Estimated by a model fitted to DFT

Compound	Space group	Case	Theory	Remark	Result
4H-SiC	-	Si_C substitution beside an Ag atom occupying a Si site	surrogate HSE06	-	binding energy (positive if they attract) (Ag_Si(0) + Si_C(0) → Ag_Si–Si_C(0)) 1.4 eV
monoclinic HfO2	P21/c	P on the O sublattice adjacent to the O monovacancy	ML-HSE06	shallow levels aren't counted	thermodynamic -1/-2 level above the valence band 5.53 eV
wurtzite AlN	-	complex of Ga at a N site and Li in place of one Al atom	ML-estimated HSE06	shallow levels aren't counted	transition level above valence band (-1/-2) 3.89 eV
zinc-blende GaAs	F-43m	P_Ga-Te_As complex	ML-predicted HSE06	-	binding energy (attraction positive) for P_Ga(0) + Te_As(+1) → P_Ga–Te_As(+1) 0.62 eV
α-Al2O3	-	Be_Al-C_Al complex	surrogate HSE06	shallow levels aren't counted	transition level for -1/-2 relative to the VBM 5.3 eV
rutile SnO2	-	1NN complex of substitutional Cd on the Sn site with the Mg-on-Sn substitution	ML-HSE06	-	defect-pair binding energy for Cd_Sn(-1) + Mg_Sn(-1) → Cd_Sn–Mg_Sn(-2) 0.74 eV
diamond	-	complex of interstitial O and one Li atom in an interstitial position at nearest-neighbour separation	ML-estimated HSE06	shallow levels aren't counted	+1/-1 ionization level above the VBM 2.84 eV
diamond cubic Si	Fd-3m	interstitial Li with substitutional Ag on the Si site as its nearest neighbour	ML-estimated HSE06	-	charge-conserving binding energy for Ag_Si(-1) + Li_i(+1) → Ag_Si–Li_i(0) 0.85 eV